Estimates, from a fitted model

Columns: ML-estimated bandgap [electron volts]; ML-estimated elastic modulus E [GPa]; ML-estimated mean atomic volume [Å³]; ML-estimated bulk modulus [GPa]; ML-estimated highest optical mode frequency [cm⁻¹]
In0.88Mn0.12O: 1.57 110 15.63 110 580
AgAlGe0.94P0.06S4: 3.04 53 21.9 43 480
BaPrAgS3: 2.45 72 25.2 53 270
Zr2Te4I2O11: 3.34 55 18.51 34 770
YHo3S6: 2.25 90 22.6 78 350
Co0.22Ni0.78ZrO3: 3.07 210 11.07 180 730
PBiSe3: 1.05 38 26.5 34 450
Fe2Ir3O8: 1.14 190 10.77 220 710
TlCs2SnSe4: 1.98 22 35.1 15 240
Ba0.25Co0.75H2N2O5: 3.33 31 11.15 25 2600
K2SiTeO6: 4.30 110 13.64 74 900
NaMn0.02Fe0.98W2O8: 2.26 110 12.67 90 960
AgIn0.6Bi0.4Te2: 0.45 43 29.1 42 150
Rb5Li6B10.96Ga0.04O22 [#5]: 6.37 50 12.45 38 1500
Bi2Te2.98Se0.02: 0.17 47 33.7 34 140
Pt2BiS1.24Se0.76I3 [#63]: 0.93 33 28.8 31 340
Bi1.92In0.08Se3: 0.54 46 28.3 40 180
ordered As0.5P1.5CdSn: 0.97 73 25.7 62 340
SrY2Se4: 2.38 70 27.3 57 220
Zr0.0083Hf0.8217GeTe4: 0.51 45 29.3 29 230
SrSbNO2: 2.54 90 16.18 61 980
ZnFe1.62Ga0.38O4: 2.04 190 10.63 180 670
Pt6As4O19: 1.80 120 12.10 110 830
InP0.97Sb0.03: 1.28 80 25.6 68 320